* Ru$_2$MoAl (Fm$\bar{3}$m, #225), (100) surface: ML-DFT (r2SCAN) work function φ 4.1 eV
* Ru(0001)/VB(111): ML-r²SCAN+rVV10 (remark: this method failed a lab check) reversible work per unit area to separate the interface into two free surfaces 5.4 J m⁻²
* ScPdAuZn (F-43m): ML-DFT (r2SCAN) free-carrier plasma frequency 6.6 eV
* Ru2TlC (P63/mmc), (10-10) surface: ML-DFT (r2SCAN) surface energy 1.3 J m⁻²
* Pt$_3$Sn(111)/MoN(10$\bar{1}$0): ML-r²SCAN+rVV10 (remark: this method failed a lab check) reversible work per unit area to separate the interface into two free surfaces 2.3 J m⁻²
* a-Si$_{0.63}$Ba$_{0.28}$Nb$_{0.09}$O$_{1.51}$N$_{0.17}$: ML-DFT (r2SCAN) (remark: a learned potential made the glass) static relative permittivity 9
* SrCa$_2$(AsO$_4$)$_2$ (R$\bar{3}$m, #166): ML-hybrid DFT (HSE06) high-frequency relative permittivity 3.1
* LaZr$_4$Mo$_6$N$_{14}$ (R$\bar{3}$m, #166): ML-DFT (r2SCAN) (remark: without LO-TO splitting) highest-frequency Γ mode without LO–TO splitting 706 cm-1
* Ba$_2$Ga$_2$Bi$_3$ (C2/m, #12): ML-r²SCAN+rVV10 free-carrier plasma frequency 2.2 eV
* Mo$_3$Rh$_2$Ir$_3$ (Immm, #71): ML-DFT (r2SCAN) ΔH$_f$ -0.2 eV atom⁻¹
* AgCuInGaTe4 (I-4), N on Te's site: ML-r²SCAN+rVV10 with HSE06 band edges (remark: further charges may be stable) E(0/−) - E$_{VBM}$ 0.0 eV
* Y$_6$Cu$_4$SnRuPt (R$\bar{3}$m, #166): ML-DFT (r2SCAN) incompressibility 88 GPa
* Ge (P6$_3$/mmc, #194), single iridium impurity atom: ML-DFT (r2SCAN) solution energy E$_{sol}$ (elemental solute reference) 0.5 eV
* crystalline YMnN$_2$/amorphous HfO$_2$: ML-DFT (r2SCAN) (remark: a learned potential made the glass; this method failed a lab check) effective work function 3.8 eV
* Pt$_5$Ga (Cmmm, #65), (132) surface: ML-r²SCAN+rVV10 work function φ 5.5 eV
* NaPbB$_5$O$_9$ (P2$_1$/c, #14), C on the O site, at the chemical potential limit most favorable to the defect: ML-r²SCAN with HSE06 band edges (remark: further charges may be stable) formation energy (E$_F$ = E$_g$/2) 4.2 eV
* a-As$_{40}$Se$_{23}$W$_{20}$Si$_{17}$: ML-r²SCAN with HSE06's shift (remark: a learned potential made the glass; this method failed a lab check) estimated band gap energy by the Tauc method 1.6 eV
* BaMg$_2$Al$_3$ (P6/mmm, #191), (11$\bar{2}$1) surface: ML-DFT (r2SCAN) work function φ 3.4 eV
* 1L-SnSe supported on Ir(111): ML-r²SCAN+rVV10 with HSE06 band edges (remark: this method failed a lab check) n-type Schottky barrier height 0.8 eV
* a-Y$_2$O$_3$-BaO (molar ratio 66.7:33.3): ML-DFT (r2SCAN) (remark: a learned potential made the glass) static relative permittivity 17
* bilayer TaTe4I: ML-r²SCAN+rVV10 (remark: this method failed a lab check) energy per unit area required to separate the layers 0.29 J m⁻²
* Ca$_{0.5}$Pb$_{0.5}$Zr$_{0.25}$Ti$_{0.75}$O$_3$/BaZr$_{0.75}$Sn$_{0.25}$O$_3$ heterojunction grown on LaLuO$_3$(001): an ML model of a dielectric-dependent hybrid with spin–orbit coupling (remark: this method failed a lab check) conduction band offset E$_c$(BaZr$_{0.75}$Sn$_{0.25}$O$_3$) − E$_c$(Ca$_{0.5}$Pb$_{0.5}$Zr$_{0.25}$Ti$_{0.75}$O$_3$) 1.8 eV
* LuYCu$_2$O$_4$ (P$\bar{3}$m1, #164), Zr on the Cu site: ML-hybrid DFT (HSE06) (remark: further charges may be stable) E(+/0) - E$_{VBM}$ 2.7 eV
* LaZn3Al (P63/mmc): ML-r²SCAN+rVV10 incompressibility 79 GPa